Estimates for ideal, clean interfaces

P6/mmm YB2(10-10) on P6/mmm LaCu2(0001) by ML-estimated r2SCAN+rVV10 -> work of separation 4.07 J/m2
Fm-3m VN(100) on P-31c Ti6O(0001) by ML-estimated r2SCAN+rVV10 -> work of separation 4.18 J/m2
Ni (001)/NiGe (011) interface by ML-estimated r2SCAN+rVV10 (remark: this method has passed no lab check, and failed one on pairs that react) -> work of separation 3.31 J/m2
Mo5Ge3 (110) on top of Ti (10-10) by ML-estimated r2SCAN+rVV10 -> work of separation 4.3 J/m2
Sr2Ru3O10 (100) on top of ZrS2 (0001) by ML-estimated r2SCAN+rVV10 (remark: this method failed a lab check: work of separation) -> work of separation 0.39 J/m2
Fe (110)/β-gallia-structured Al2O3 (100) interface by ML-estimated r2SCAN+rVV10 (remark: this method failed a lab check: a work of adhesion's change between two substrates) -> work of separation 1.01 J/m2
Dy (10-10) on top of Nb3Sn (110) by ML-estimated r2SCAN+rVV10 -> work of separation 3.13 J/m2
P4/mmm TaRu(111) on Fm-3m YH2(110) by ML-estimated r2SCAN+rVV10 -> work of separation 2.7 J/m2
Ag (111) on top of Nd2O3 (01-11) by ML-estimated r2SCAN+rVV10 (remark: this method failed a lab check: work of separation) -> work of separation 0.84 J/m2
ScAl3 (100) on top of SrCN2 (01-12) by ML-estimated r2SCAN+rVV10 (remark: this method failed a lab check: work of separation) -> work of separation 0.92 J/m2
ZrSi2 (001) on top of In6S7 (001) by ML-estimated r2SCAN+rVV10 (remark: this method failed a lab check: work of separation) -> work of separation 1.24 J/m2
Fd-3m HfMo2(110) on Cmcm ZrSi2(010) by ML-estimated r2SCAN+rVV10 -> work of separation 4.45 J/m2